Output of a DFT surrogate for real and hypothetical materials (not first-principles results):

When Ni<sub>3</sub>O<sub>5</sub>Pt [C2/m, monoclinic] is calculated with ML-r2SCAN+U, the largest atomic magnetic moment is 1.7 μ_B.
We ran ML-r2SCAN on CuGa<sub>6</sub>GeMn<sub>8</sub>P<sub>8</sub> [P-1, triclinic] and found that its largest atomic magnetic moment is 3.2 μ_B.
When Bi<sub>2</sub>CoO<sub>6</sub>Re [C2/c, monoclinic] is calculated with ML-r2SCAN+U, the largest atomic magnetic moment is 2.6 μ_B.
When BiCuPtS2 [Cmc21] is calculated with ML-PBEsol, the largest atomic magnetic moment is 0.18 μ_B.